Estimates from a network trained on simulations for known or invented materials (not calculations)

| Compound | Symmetry | System | Functional | Energy of formation [eV] |
|---|---|---|---|---|
| RbNiVS₃ (rubidium nickel vanadium sulfide) | P2₁/m | neutral vacant S site (Va_S), S-rich conditions | ML-r2SCAN | 2.3 |
| FeSeF₇ | P2₁/c | neutral vacant Fe site (Va_Fe), Fe-rich conditions | ML-r2SCAN+U | 11.3 |
| Sc2HfN2 | R-3m | neutral N vacancy, N-rich | ML-r2SCAN | 4.7 |
| Ba₂MnScSbO₃ | P4/nmm | neutral vacant O site (Va_O), O-rich conditions | ML-r2SCAN | 6.2 |
| Ba2LuZrHO5 | Pmma | neutral O vacancy, O-rich | ML-r2SCAN | 6.4 |
| Cr₂In₃Ga₆Ni₉Ru₄ | R3̄m | neutral vacant In site (Va_In), In-rich conditions | ML-r2SCAN | 1.5 |
| V13Si2CN4 | P6mm | neutral N vacancy, N-rich | ML-r2SCAN | 2.9 |
| Mg₂ZnTe₃ (magnesium zinc telluride) | C2/m | neutral vacant Zn site (Va_Zn), Zn-rich conditions | ML-r2SCAN+rVV10 | 2.0 |
| Be2OS | I-42d | neutral Be vacancy, Be-rich | ML-r2SCAN | 5.2 |
| intermetallic GaAl₂ | I4/mmm | neutral vacant Al site (Va_Al), Al-rich conditions | ML-r2SCAN | 0.2 |
| TlNb₆Se₈ (thallium niobium selenide) | P6̄ | neutral vacant Tl site (Va_Tl), Tl-rich conditions | ML-r2SCAN | 0.3 |
| YAuO₃ (yttrium gold oxide) | Pbcm | neutral vacant O site (Va_O), O-rich conditions | ML-PBEsol | 2.3 |
| Nb2HfO6 | P42/mnm | neutral O vacancy, O-rich | ML-r2SCAN | 6.1 |
| HfTi₄N₄ (hafnium titanium nitride) | C2/c | neutral vacant N site (Va_N), N-rich conditions | ML-r2SCAN | 3.6 |
| Si15O8N14 | Cmc21 | neutral N vacancy, N-rich | ML-r2SCAN | 5.6 |
| intermetallic TiNiAl | Imma | neutral vacant Al site (Va_Al), Al-rich conditions | ML-r2SCAN | 2.8 |
| Ca₆Ti₃Ta₅N₁₄ (calcium titanium tantalum nitride) | P2/m | neutral vacant N site (Va_N), N-rich conditions | ML-r2SCAN | 3.3 |
| ordered Sc₁.₅In₀.₅N | P6₃/mmc | neutral vacant In site (Va_In), In-rich conditions | ML-r2SCAN | 2.2 |
| Sr₂Ge (strontium germanide) | Pnma | neutral vacant Sr site (Va_Sr), Sr-rich conditions | ML-r2SCAN | 2.3 |
| ScPdGe₃ (scandium palladium germanide) | I4mm | neutral vacant Ge site (Va_Ge), Ge-rich conditions | ML-r2SCAN | 0.1 |
| HfTa₃C₄ (hafnium tantalum carbide) | Pm3̄m | neutral vacant Ta site (Va_Ta), Ta-rich conditions | ML-r2SCAN | 4.2 |
| CaPd2As | Pnma | neutral Pd vacancy, Pd-rich | ML-r2SCAN | 1.0 |
| FeAgSi2O6 | C2/c | neutral O vacancy, O-rich | ML-HSE06 | 4.3 |
| Bi₂ZnZrO₆ (bismuth zinc zirconium oxide) | P2₁/c | neutral vacant O site (Va_O), O-rich conditions | ML-r2SCAN+rVV10 | 4.2 |